Surrogate-model predictions

According to ML-predicted r2SCAN+rVV10, the tetragonal MoSi2(001)/hexagonal Pr(0001) interface has a separation work of 3.34 J/m^2.
According to ML-predicted r2SCAN+rVV10, the tetragonal CoPt(001)/tetragonal BaSrTi2O6(110) [perovskite (100)] interface (remark: this method failed a lab check: work of separation) has a separation work of 1.94 J/m^2.
At the ML-predicted r2SCAN+rVV10 level, the orthorhombic Nb2B3(010)/cubic PbTe(100) interface (remark: this method failed a lab check: work of separation) shows a separation work of 2.04 J/m^2.
At the ML-predicted r2SCAN+rVV10 level, the cubic Ca2Ta2O7(110)/rhombohedral SrNiF6(10-10) interface shows a separation work of 0.61 J/m^2.
At the ML-predicted r2SCAN+rVV10 level, the cubic ZrN(100)/rhombohedral NaRhO2(0001) interface (remark: this method failed a lab check: work of separation) shows a separation work of 0.52 J/m^2.
According to ML-predicted r2SCAN+rVV10, the orthorhombic WP2(010)/cubic NbC(100) interface has a separation work of 1.35 J/m^2.
At the ML-predicted r2SCAN+rVV10 level, the hexagonal SrAs(10-10)/tetragonal Ba2SnO4(001) interface shows a separation work of 0.62 J/m^2.
At the ML-predicted r2SCAN+rVV10 level, Os(0001) deposited on IrO2(101) (rutile type) (remark: this method has passed no lab check, and failed one on pairs that react) shows an ideal work of separation (W_sep) of 3.39 J/m^2.
At the ML-predicted r2SCAN+rVV10 level, Al(001) on MoC(10−10) (tungsten carbide structure) (remark: this method has passed no lab check, and failed one on pairs that react) shows an ideal work of separation (W_sep) of 3.63 J/m^2.
At the ML-predicted r2SCAN+rVV10 level, the hexagonal FeSn(10-10)/orthorhombic GeF2(101) interface (remark: this method failed a lab check: work of separation) shows a separation work of 0.71 J/m^2.
At the ML-predicted r2SCAN+rVV10 level, the hexagonal Zr5Ge3(0001)/cubic GaP(111)A interface (remark: this method failed a lab check: work of separation) shows a separation work of 2.82 J/m^2.
At the ML-predicted r2SCAN+rVV10 level, P21/c Co2Al9(001) on P42/mnm GeO2(100) (remark: this method failed a lab check: work of separation) shows a separation work of 1.95 J/m^2.
At the ML-predicted r2SCAN+rVV10 level, the trigonal Nd2O2Se(0001)/rhombohedral CdCl2(0001) interface shows a separation work of 0.5 J/m^2.
At the ML-predicted r2SCAN+rVV10 level, Fd-3m YRh2(110) on Fm-3m HfO2(110) (remark: this method failed a lab check: work of separation) shows a separation work of 2.43 J/m^2.
According to ML-predicted r2SCAN+rVV10, the W(110) [Im-3m]/orthorhombic InBr(010) interface (remark: this method failed a lab check: work of separation) has a separation work of 1 J/m^2.
At the ML-predicted r2SCAN+rVV10 level, the orthorhombic Ge2ON2(110)/trigonal Cs2PtC2(10-10) interface shows a separation work of 1.15 J/m^2.
At the ML-predicted r2SCAN+rVV10 level, the hexagonal Ti(0001)/tetragonal Bi2O2Se(112) interface (remark: this method failed a lab check: work of separation) shows a separation work of 4.61 J/m^2.
At the ML-predicted r2SCAN+rVV10 level, the cubic Nb3Pt(110)/cubic Sr3BiN(110) interface (remark: this method failed a lab check: work of separation) shows a separation work of 2.8 J/m^2.
According to ML-predicted r2SCAN+rVV10, the cubic LaRh2(111)/TiO2(101) [P42/mnm] interface (remark: this method failed a lab check: work of separation) has a separation work of 2 J/m^2.
According to ML-predicted r2SCAN+rVV10, the cubic Si(111)/orthorhombic Ca2SnO4(010) interface has a separation work of 2.58 J/m^2.
According to ML-predicted r2SCAN+rVV10, the hexagonal TaSi2(10-11)/cubic LaMg3(111) interface has a separation work of 2.8 J/m^2.
At the ML-predicted r2SCAN+rVV10 level, Pnma NaMgF3(101) on P2/c YTaO4(001) shows a separation work of 1.63 J/m^2.
At the ML-predicted r2SCAN+rVV10 level, the orthorhombic V2C(111)/orthorhombic V3B4(001) interface shows a separation work of 5.01 J/m^2.
At the ML-predicted r2SCAN+rVV10 level, the tetragonal Ni3P(100)/orthorhombic As2O5(100) interface (remark: this method failed a lab check: work of separation) shows a separation work of 2.26 J/m^2.